Machine-learning estimates, not calculations

β-Si3N4 (space group P6_3/m, hexagonal), O–S defect pair (O_{N}–S_{N}) by surrogate HSE06 => binding energy (positive if they attract) (O_N(+1) + S_N(+1) → O_N–S_N(+2)) -0.46 eV
monoclinic HfO2, In–N defect pair (In_{Hf}–N_{i}) by estimated HSE06 (remark: shallow levels aren't counted) => transition level above valence band (+1/0) 2.34 eV
4H-SiC (space group P6_3mc, hexagonal), S–Te defect pair (S_{C}–Te_{C}) by surrogate HSE06 => binding energy (positive if they attract) (Fermi level at mid-gap) -1.65 eV
monoclinic ZrO2, Y–Cr defect pair (Y_{Zr}–Cr_{i}) by surrogate HSE06 (remark: shallow levels aren't counted) => transition level above valence band (+1/0) 2.94 eV